{"compound": "tetragonal BaO2(001) covered by cubic PbSe(111)", "method": "ML-r2SCAN+rVV10", "remark": "this method failed a lab check", "separation work [J m⁻²]": 0.4}
{"compound": "Pm-3m PrB6(111) on I41/amd MoB(001), fit 2", "method": "ML-r2SCAN+rVV10", "remark": "this method failed a lab check", "separation work [J m⁻²]": 2.7}
{"compound": "rhombohedral NaTmS2(10-14) covered by orthorhombic Na2PtO2(001)", "method": "ML-r2SCAN+rVV10", "remark": "this method failed a lab check", "separation work [J m⁻²]": 0.8}
{"compound": "Aem2 Bi2TeO5(100) on P63/mmc LiNbO2(0001)", "method": "ML-r2SCAN+rVV10", "remark": "this method failed a lab check", "separation work [J m⁻²]": 1.0}
{"compound": "tetragonal HgCdTe2(100) [zincblende (110)] covered by monoclinic CuAl(11-2)", "method": "ML-r2SCAN+rVV10", "remark": "this method failed a lab check", "separation work [J m⁻²]": 1.1}
{"compound": "Pm-3m YZn(110) on Fm-3m TaN(100)", "method": "ML-r2SCAN+rVV10", "remark": "this method failed a lab check", "separation work [J m⁻²]": 2.4}
{"compound": "Fd-3m C(110) on R-3m SmSI(0001)", "method": "ML-r2SCAN+rVV10", "remark": "this method failed a lab check", "separation work [J m⁻²]": 0.2}
{"compound": "tetragonal ScPO4(100) covered by α-Al(111)", "method": "ML-r2SCAN+rVV10", "remark": "this method failed a lab check", "separation work [J m⁻²]": 0.6}
{"compound": "orthorhombic MgGeN2(010) covered by cubic YP(100)", "method": "ML-r2SCAN+rVV10", "remark": "this method failed a lab check", "separation work [J m⁻²]": 1.2}
{"compound": "cubic CdSe(110) covered by tetragonal HfH2(101)", "method": "ML-r2SCAN+rVV10", "remark": "this method failed a lab check", "separation work [J m⁻²]": 1.1}
{"compound": "trigonal CuScS2(11-20) covered by hexagonal Cr2AlC(0001)", "method": "ML-r2SCAN+rVV10", "remark": "this method failed a lab check", "separation work [J m⁻²]": 2.6}
{"compound": "λ-LaBO3(100) covered by hexagonal NbSi2(10-10)", "method": "ML-r2SCAN+rVV10", "remark": "this method failed a lab check", "separation work [J m⁻²]": 1.6}
{"compound": "β-MoTe2(001) covered by tetragonal Ba3SiO5(110)", "method": "ML-r2SCAN+rVV10", "remark": "this method failed a lab check", "separation work [J m⁻²]": 0.5}
{"compound": "tetragonal BaAu2O4(112) covered by cubic Mo3Si(100)", "method": "ML-r2SCAN+rVV10", "remark": "this method failed a lab check", "separation work [J m⁻²]": 4.8}
{"compound": "rhombohedral RbSmO2(0001) covered by tetragonal WSi2(001)", "method": "ML-r2SCAN+rVV10", "remark": "this method failed a lab check", "separation work [J m⁻²]": 0.4}
{"compound": "rhombohedral GeSb2Te4(0001) covered by cubic FeCo(110)", "method": "ML-r2SCAN+rVV10", "remark": "this method failed a lab check", "separation work [J m⁻²]": 1.5}
{"compound": "cubic In2O3(100) covered by orthorhombic CuSbS2(001), lattice match 2", "method": "ML-r2SCAN+rVV10", "remark": "this method failed a lab check", "separation work [J m⁻²]": 1.2}
{"compound": "λ-NdBO3(101) covered by tetragonal AlInAs2(100) [zincblende (110)]", "method": "ML-r2SCAN+rVV10", "remark": "this method failed a lab check", "separation work [J m⁻²]": 0.9}
{"compound": "hexagonal MoSe2(0001) covered by cubic Ni3Ge(100)", "method": "ML-r2SCAN+rVV10", "remark": "this method failed a lab check", "separation work [J m⁻²]": 1.5}
{"compound": "half-Heusler DyNiSb(110) covered by orthorhombic FeP2(101)", "method": "ML-r2SCAN+rVV10", "remark": "this method failed a lab check", "separation work [J m⁻²]": 2.6}
{"compound": "orthorhombic perovskite BaTiO3(100) covered by cubic YMg(110), lattice match 2", "method": "ML-r2SCAN+rVV10", "remark": "this method failed a lab check", "separation work [J m⁻²]": 2.7}
{"compound": "Fm-3m TaC(100) on C2/m SrBi2O4(100)", "method": "ML-r2SCAN+rVV10", "remark": "this method failed a lab check", "separation work [J m⁻²]": 0.6}
{"compound": "tetragonal Ga2Te5(100) covered by tetragonal NbAs(001)", "method": "ML-r2SCAN+rVV10", "remark": "this method failed a lab check", "separation work [J m⁻²]": 2.5}
{"compound": "orthorhombic Cu3Sn(021) covered by hexagonal LaGa2(0001)", "method": "ML-r2SCAN+rVV10", "remark": "this method failed a lab check", "separation work [J m⁻²]": 2.4}
{"compound": "P-6m2 NbN(10-10) on I4/mmm Sr2ZnN2(110)", "method": "ML-r2SCAN+rVV10", "remark": "this method failed a lab check", "separation work [J m⁻²]": 1.2}
{"compound": "monoclinic HfO2(111) covered by trigonal PtSe2(0001)", "method": "ML-r2SCAN+rVV10", "remark": "this method failed a lab check", "separation work [J m⁻²]": 0.4}
{"compound": "orthorhombic GeSe(100) covered by orthorhombic LaAsTe(101)", "method": "ML-r2SCAN+rVV10", "remark": "this method failed a lab check", "separation work [J m⁻²]": 0.5}
{"compound": "hexagonal Hf5Ge3(10-10) covered by hexagonal close-packed Os(0001)", "method": "ML-r2SCAN+rVV10", "remark": "this method failed a lab check", "separation work [J m⁻²]": 5.2}
{"compound": "palmierite-type Sr3V2O8(0001) covered by cubic AlP(110)", "method": "ML-r2SCAN+rVV10", "remark": "this method failed a lab check", "separation work [J m⁻²]": 0.7}
{"compound": "rhombohedral LaSb5O12(10-14) covered by rhombohedral KLaS2(10-14)", "method": "ML-r2SCAN+rVV10", "remark": "this method failed a lab check", "separation work [J m⁻²]": 1.0}
{"compound": "P63/mmc Mg(10-11) on Fm-3m Cu(111), fit 3", "method": "ML-r2SCAN+rVV10", "remark": "this method failed a lab check", "separation work [J m⁻²]": 2.4}
{"compound": "cubic CaSe(100) covered by NaCl-type NdS(100)", "method": "ML-r2SCAN+rVV10", "remark": "this method failed a lab check", "separation work [J m⁻²]": 0.6}